These calculated values have been blurred a little, so none is exact.

System: Cl substituting for O paired with interstitial H in monoclinic ZrO2; functional: approximate HSE06; metastable (3+/2+) defect level below the bottom of the conduction band: 5.16 eV.
The approximate r²SCAN functional places the E_b (energy released on pairing) for (F(O)–In(Zn))^{••} from F(O)^{•} + In(Zn)^{•} for F on O's site next to In on Zn's site in wurtzite ZnO (P63mc) at about -0.7 eV.
Based on approximate r²SCAN, the highest transition-state energy among solute hops for Co-vacancy-assisted migration of Co-site Ru in fluorite-type CoSi2 is estimated at about 2.72 eV.
Modelling Ar interstitial migration in tetragonal TiSrO3 (neutral) with approximate r²SCAN, one finds that the migration barrier within the (1 -1 0) plane is about 0.41 eV.
Result for Mo migration by the vacancy mechanism in Ta (Im-3m, bcc, on Ta's site, paired with a vacancy of Ta), approximate r²SCAN level, ΔE_m for 3D migration: 1.45 eV.
This section concerns C interstitial migration in bixbyite Y2O3 (+4 charge state), whose ΔE_m for 3D migration in approximate r²SCAN is about 1.7 eV.
The minimum segregation energy obtained with approximate r²SCAN for Ru in Ti at 400 K is -0.77 eV.
Based on approximate r2SCAN+rVV10 with HSE06 band edges, the CBM of WSeTe relative to In2Se3-oct for a WSeTe/In2Se3-oct heterobilayer (remark: unreliable, as it has next to no gap) is estimated at 1.8 eV.
Next is the interface between the GaAs film and the Ge(110) substrate, where approximate HSE06 puts the VBM of GaAs relative to Ge at about -0.5 eV.
Note on F on O's site next to Sc on Mg's site in MgO (Fm-3m): E_b (energy released on pairing) for neutral defects with approximate HSE06 is about -0.05 eV.
At the approximate r2SCAN+rVV10 with HSE06 band edges level, the VBM of Nb2O5 relative to SrCl2 for a monoclinic niobium pentoxide (100)/cubic strontium chloride (111) junction is -0.72 eV.
Turning to Hf substituting for Al paired with an Al vacancy in θ-Al2O3 (C2/m, no. 12) (remark: v_Al(-3) may not be converged), the approximate PBE0 E_b (energy released on pairing) for (Hf(Al)–V(Al))′′ from Hf(Al)^{•} + V(Al)′′′ amounts to about 1.23 eV.
In this work, the GB segregation energy E_seg per defect for a (10-11) grain boundary in Ru with S substituted at the small-volume site at the approximate LDA (Quantum ESPRESSO, on a learned potential's structure, grain ang: 13.5, mesh ang: 42, relaxed ang: 9) level is -1.30 eV.
Method: approximate HSE06; property: E_seg (from bulk Ge); structure: In substituting for Ge or Si at the interface of Ge grown on Si0.25Ge0.75(001) (impurity sheet density 1.59×10¹⁴ cm⁻²) (remark: the alloy is an ordered stand-in); value: 0.06 eV.
Result for the AlGaSb (Al content 75%)/InAsSb (Sb content 43.75%) interface, (001) orientation, at the in-plane lattice constant of GaSb (remark: a layer has next to no gap), approximate HSE06 + spin-orbit coupling level, VBM of Al0.75Ga0.25Sb relative to InAs0.5625Sb0.4375: about -0.16 eV.
Approximate r²SCAN puts the minimum segregation energy for the N impurity in Al at T = 700 K at about -0.4 eV.
For the AlGaN (Al content 37.5%)/InAlN (In content 25%) interface, (0001) orientation, at the in-plane lattice constant of GaN, the CBM of In0.25Al0.75N relative to Al0.375Ga0.625N expected from approximate HSE06 + spin-orbit coupling is about -0.42 eV.
The approximate r²SCAN change in the band offsets of In0.5Al0.5As relative to In0.5Ga0.5As for phosphorus occupying the arsenic site at the boundary between the In0.5Al0.5As layer and the underlying In0.5Ga0.5As(001) (impurity sheet density 0.72×10¹⁴ cm⁻²) is about 0.00 eV.
